Approximate values: calculated results with some random noise added.

We report the approximate HSE06 + SOC change in electron barrier height (ΔΦB,n) for wide sample 5 of the contact of amorphous Ti0.50Si0.50 on silicon with Si replaced by As at plane 4, site 1 (4 Si neighbours) as about -0.48 eV.
In the case of As for Si in plane 4 (site 6, with 4 Si as neighbours) at a contact of amorphous Ti0.50Si0.50 on Si, wide sample 6, the change in electron barrier height (ΔΦB,n) from approximate r2SCAN (VASP, relaxed, k points: 3) is -0.5 eV.
At the approximate r2SCAN (VASP, relaxed, force limit: 0.01) level, the change in electron barrier height (ΔΦB,n) for S_Si at the a-Ti0.33Si0.67/Si contact (plane 2, site 4, 4 Si neighbours, sample 4) is -0.6 eV.
Approximate r2SCAN (Ansatz, on VASP's structure) | the Ga-for-Ge substitution at site 3 in plane 1 of the a-Ti0.33(Si,Ge)0.67-on-Si0.5Ge0.5 contact (coordination 1 Ti + 2 Ge + 1 Si, sample 2) | change in electron barrier height (ΔΦB,n) | 0.1 eV
According to approximate HSE06 (VASP, unrelaxed, k points: 4), the change in electron barrier height (ΔΦB,n) for an amorphous Ti0.50Si0.50 contact on Si (sample 8) with P in place of the Si atom at site 2 in the film (adjacent to 2 Ti and 4 Si) equals -0.19 eV.
Going by approximate HSE06 + SOC, the change in electron barrier height (ΔΦB,n) for Al_Si at the a-Pt0.50Si0.50/Si contact (plane 2, site 4, 4 Si neighbours, sample 2) should be about 0.0 eV.
In the case of substitutional Ga on Si site 1 (1 Ge and 3 Si neighbours) in plane 3 of the a-Ti0.50(Si,Ge)0.50/Si0.5Ge0.5 contact (wide sample 3), the change in electron barrier height (ΔΦB,n) from approximate HSE06 + SOC is 0.18 eV.
The change in electron barrier height (ΔΦB,n) that approximate r2SCAN (VASP, unrelaxed, k points: 4) assigns to As_Ge at the a-Ti0.50(Si,Ge)0.50/Si0.5Ge0.5 contact (plane 4, site 3, 1 Ge + 3 Si neighbours, sample 2) is -0.48 eV.
Note on B for Ge in the film (site 5, with 5 Ti and 3 Ge as neighbours) at a contact of amorphous Ti0.50Ge0.50 on Ge, sample 3: change in electron barrier height (ΔΦB,n) with approximate r2SCAN (VASP, unrelaxed, k points: 4) is 0.0 eV.
The short answer is that the approximate r2SCAN (VASP, relaxed) change in electron barrier height (ΔΦB,n) for P_Si at the a-Ti0.33Si0.67/Si contact (plane 5, site 2, 4 Si neighbours, sample 1) is -1.05 eV.
